Formula & Symmetry & Method & ħω_p [eV] \\
\hline
Y2Cu8InSn & P-4m2 & ML-r2SCAN & 4.2 \\